The numbers that follow are not calculations or measurements: all are machine-learned estimates of what the specified method would give. Some random noise has been added.

As for a single B atom replacing Si at the junction of Sn (white tin) and SiGe(110) (remark: an idealized interface), the interfacial dopant segregation energy with ML-r2SCAN comes out at -0.51 eV.
ML-HSE06 | the defect formed when a single Ge vacancy captures a single Ag interstitial in GeO2 (P42/mnm) (remark: all defects neutral) | pair binding energy | 9.8 eV
At the ML-r2SCAN level, the dopant segregation energy (best interface site relative to the semiconductor interior, negative if the interface is preferred) for the ScSi/SiGe(110) interface with As on a host lattice site (remark: an idealized interface) is -1.7 eV.
[ML-HSE06] The defect-pair binding energy for substitutional Sb on the O site and Ta at a site normally held by In on neighbouring sites in crystalline InGaZnO4, with Ga and Zn ordered in rows (remark: all defects neutral) is 1.05 eV.
According to ML-r2SCAN, the relaxed separation work for the interface between K(110) and Si-ended La2SiO5(010) (X1 oxyorthosilicate structure) containing O at a dose of 1.1e15 cm^-2 (remark: not checked against measurements) equals about 0.0 J/m².
Estimated neutral-state binding energy for Ni substituting for Si paired with one Cu atom in place of a host Ge atom at nearest-neighbour distance in SiGe, ordered as zinc blende (the real alloy is random) (ML-HSE06): 0.7 eV.
According to ML-r2SCAN, the film-substrate work of separation (including relaxation, with the impurity remaining on the surface where it is more stable) for a film of Ag(111) on Ta-ended ε-TaN-type TaN(0001) with O at a coverage of 0.23 ML at the interface (remark: not checked against measurements) equals 1.8 J/m².
[ML-HSE06] The association energy (energy released on pairing, with all species neutral) for Nb occupying one Ge site next to the Ru_i defect in Ge is 1.75 eV.
